Rough figures, taken from calculations and perturbed at random.

According to approximate HSE06, the metastable (0/-) charge transition level above the VBM for Mg on C's site next to S on C's site in C (Fd-3m) equals about 5.2 eV.
For the metastable (3-/4-) charge transition level above the VBM for Sn on Hf's site next to interstitial O in monoclinic HfO2 (P21/c) (remark: the host may rearrange around Sn_Hf–O_i(-4)), the approximate HSE06 value is 4.54 eV.
System: a vacancy of O next to a vacancy of Ti in anatase TiO2 (I41/amd); functional: approximate HSE06; metastable (-/2-) charge transition level above the VBM: about 1.03 eV.
The metastable (+/0) charge transition level above the VBM that approximate r²SCAN assigns to the O–N complex (O_i–N_i) in Si-I is 0.64 eV.
Density functional theory with approximate r²SCAN puts the metastable (0/-) charge transition level above the VBM for the Y–Ga complex (Y_Zr–Ga_Zr) in monoclinic ZrO2 (P21/c) (remark: the host may rearrange around Ga_Zr–Y_Zr(0)) at about 0.2 eV.
For the metastable (2+/+) charge transition level above the VBM of the Mg–C complex (Mg_Ga–C_N) in wurtzite GaN (P63mc), approximate HSE06 yields about 1.87 eV.
The approximate r²SCAN prediction for the metastable (+/0) charge transition level above the VBM of a H interstitial (H_i) in bromellite (BeO) is about 5.51 eV.
The short answer is that the approximate PBE0 metastable (2+/+) charge transition level above the VBM for the Ti–N complex (Ti_Hf–N_O) in HfO2 (Pca21) is about 2.3 eV.
Approximate r²SCAN | Ga on In's site next to a vacancy of In in bixbyite In2O3 (Ia-3) | metastable (2-/3-) charge transition level above the VBM | about 1.26 eV
In approximate HSE06, the metastable (+/0) charge transition level above the VBM associated with the Cl–Cl complex (Cl_Te–Cl_Te) in ZnTe (F-43m) (remark: the host may rearrange around Cl_Te–Cl_Te(0)) is 0.25 eV.
In approximate HSE06, the metastable (-/2-) charge transition level above the VBM associated with the La–F complex (La_Hf–F_O) in baddeleyite-type HfO2 is about 5.6 eV.
This section concerns the N–Nb complex (N_i–Nb_Hf) in monoclinic HfO2 (remark: Nb_Hf–N_i can rearrange into a lower defect), whose metastable (0/-) charge transition level above the VBM in approximate HSE06 is about 3.9 eV.
Property: metastable (7+/6+) charge transition level above the VBM; system: C on O's site next to Ge on In's site in bixbyite In2O3 (Ia-3) (remark: the host may rearrange around C_O–Ge_In(+7); C_O–Ge_In(+7) may not be converged); approximate HSE06 value: 1.78 eV.
For the Ca–Ca complex (Ca_Hf–Ca_Hf) in monoclinic HfO2 (remark: the host may rearrange around Ca_Hf–Ca_Hf(-2)), the metastable (2-/3-) charge transition level above the VBM expected from approximate r²SCAN is 1.4 eV.
At the approximate HSE06 level, the metastable (2+/+) charge transition level above the VBM for the H–Si complex (H_i–Si_Al) in rhombohedral perovskite LaAlO3 (remark: Si_Al–H_i(+2) is lower with its parts further apart) is about 5.05 eV.
Within approximate HSE06, the metastable (+/0) charge transition level above the VBM for the Si–F complex (Si_Y–F_O) in bixbyite Y2O3 comes to about 3.6 eV.
For the H–Y complex (H_i–Y_Hf) in ferroelectric orthorhombic HfO2, the metastable (0/-) charge transition level above the VBM expected from approximate HSE06 is 5.28 eV.
The approximate HSE06 metastable (+/0) charge transition level above the VBM for the H–H complex (H_i–H_i) in rhombohedral LaAlO3 (R-3c) is 1.70 eV.
